Surrogate-model predictions

compound, functional, remark, result
trigonal MgBr₂ (0001)/cubic Ag₂O (110) junction, surrogate r2SCAN+rVV10, -, work of interfacial separation 0.42 J/m^2
I41md NbP(001) on I4/mcm Nb5Si3(100), surrogate r2SCAN+rVV10, -, work of interfacial separation 4.35 J/m^2
P4/nmm LaOF(001) on F-43m GaAs(110), surrogate r2SCAN+rVV10, -, work of interfacial separation 0.95 J/m^2
Pm-3m NiAl(110) on Fm-3m PaAs(100), surrogate r2SCAN+rVV10, -, work of interfacial separation 2.2 J/m^2
R-3m LiPb(10-11) on R3m InSe(0001), surrogate r2SCAN+rVV10, this method failed a lab check: work of separation, work of interfacial separation 0.63 J/m^2
ε-GaSe (0001)/chalcopyrite-type CuPN₂ (110) junction, surrogate r2SCAN+rVV10, -, work of interfacial separation 0.36 J/m^2
cubic Cu₃TaSe₄ (110)/trigonal Cs₂PtC₂ (101̄0) junction, surrogate r2SCAN+rVV10, -, work of interfacial separation 0.38 J/m^2
B35 CoSn (202̄1)/orthorhombic CuTe (001) junction, surrogate r2SCAN+rVV10, -, work of interfacial separation 0.73 J/m^2
Cr (110) on top of B₂O₃ (011̄1), surrogate r2SCAN+rVV10, this method failed a lab check: a work of adhesion's change between two substrates, work of separation (WoS) 1.06 J/m^2
P-6m2 ZrTe(10-10) on Pnnm FeP2(101), surrogate r2SCAN+rVV10, this method failed a lab check: work of separation, work of interfacial separation 1.62 J/m^2
face-centered cubic Rh (111)/m-LaVO₄ (010) junction, surrogate r2SCAN+rVV10, this method failed a lab check: work of separation, work of interfacial separation 0.88 J/m^2
face-centered cubic Pt (111)/orthorhombic BiVO₄ (010) junction, surrogate r2SCAN+rVV10, this method failed a lab check: work of separation, work of interfacial separation 0.95 J/m^2